Surrogate-model predictions

surrogate HSE predicts that Fe on Al's site next to Mg on Al's site in α-Al2O3 in R-3c (remark: shallow levels aren't counted) has an E(2+/+) - E_VBM of 0.16 eV. estimated HSE predicts that a Ca(Zr)-Ag(Zr) pair in monoclinic O₂Zr (remark: shallow levels aren't counted) has an E(−/3−) - E_VBM of 1.62 eV. surrogate HSE gives a Re(B)-C(N) pair in h-BN in P6₃/mmc, #194 (remark: shallow levels aren't counted) an E(0/−) - E_VBM of 4.59 eV. ML-estimated HSE predicts that La on Ga's site next to interstitial F in wurtzite GaN in P63mc (remark: shallow levels aren't counted) has an E(+/0) - E_VBM of 0.56 eV. ML-estimated HSE gives a Mg(Si)-K(Si) pair in α-quartz O₂Si (remark: shallow levels aren't counted) an E(−/2−) - E_VBM of 3.78 eV. ML-estimated HSE predicts that a Naᵢ-C(Si) pair in 4H-CSi in P6₃mc, #186 (remark: shallow levels aren't counted) has an E(+/−) - E_VBM of 2.97 eV. ML-estimated HSE predicts that a Re(Hf)-Nb(Hf) pair in monoclinic HfO₂ in P2₁/c, #14 (remark: shallow levels aren't counted) has an E(2−/3−) - E_VBM of 5.32 eV. estimated HSE predicts that a P(As)-O(As) pair in zinc blende AsGa in F-43m, #216 (remark: shallow levels aren't counted) has an E(+/−) - E_VBM of 0.89 eV. estimated HSE predicts that Mo on Al's site next to Sc on Al's site in wurtzite AlN in P63mc (remark: shallow levels aren't counted) has an E(0/−) - E_VBM of 4.51 eV. ML-estimated HSE gives a Re(Ge)-C(Ge) pair in zinc blende Si₀.₅Ge₀.₅ (an ordered alloy) (remark: shallow levels aren't counted) an E(+/0) - E_VBM of 0.85 eV. estimated HSE gives a Se(C)-Be(C) pair in cubic diamond (C) (remark: shallow levels aren't counted) an E(+/0) - E_VBM of 0.86 eV. ML-predicted HSE gives interstitial F next to interstitial Fe in diamond cubic Si in Fd-3m (remark: shallow levels aren't counted) an E(+/0) - E_VBM of 0.33 eV. ML-estimated HSE predicts that a Mn(Ga)-Ba(Ga) pair in cubic GaSb (remark: shallow levels aren't counted) has an E(0/−) - E_VBM of 0.04 eV. ML-predicted HSE gives Fe on Hf's site next to Ti on Hf's site in HfSiO4 in I41/amd (remark: shallow levels aren't counted) an E(2−/3−) - E_VBM of 4.64 eV. ML-HSE gives a Beᵢ-Zn(Ti) pair in anatase (O₂Ti) (remark: shallow levels aren't counted) an E(2+/0) - E_VBM of 0.94 eV. ML-HSE gives a Niᵢ-Li(Ga) pair in β-Ga₂O₃ in C2/m, #12 (remark: shallow levels aren't counted) an E(+/0) - E_VBM of 0.94 eV. estimated HSE gives Zn on Zr's site next to a vacancy of Zr in HfZrO4 in Pc (an ordered alloy) (remark: shallow levels aren't counted) an E(0/−) - E_VBM of 1.33 eV. ML-HSE gives a Sc(Y)-B(Y) pair in bixbyite O₃Y₂ (remark: shallow levels aren't counted) an E(+/0) - E_VBM of 1.03 eV. ML-predicted HSE gives a Zr(Si)-C(O) pair in sinoite (N₂OSi₂) (remark: shallow levels aren't counted) an E(−/2−) - E_VBM of 3.61 eV. ML-HSE gives a Nᵢ-Si(Ga) pair in GaInO₄Zn in P2/m, #10 (an ordered alloy) (remark: shallow levels aren't counted) an E(3+/2+) - E_VBM of 0.58 eV. ML-estimated HSE gives S on O's site next to a vacancy of In in bixbyite In2O3 in Ia-3 (remark: shallow levels aren't counted) an E(5+/3+) - E_VBM of 1.4 eV. surrogate HSE gives a Clᵢ-Cᵢ pair in rutile O₂Sn in P4₂/mnm, #136 (remark: shallow levels aren't counted) an E(5+/3+) - E_VBM of 1.25 eV. surrogate HSE gives a Ge(La)-Be(La) pair in hexagonal La₂O₃ (remark: shallow levels aren't counted) an E(0/2−) - E_VBM of 3.49 eV. surrogate HSE predicts that a S(P)-C(In) pair in zinc blende InP in F-43m, #216 (remark: shallow levels aren't counted) has an E(2+/0) - E_VBM of 0.68 eV.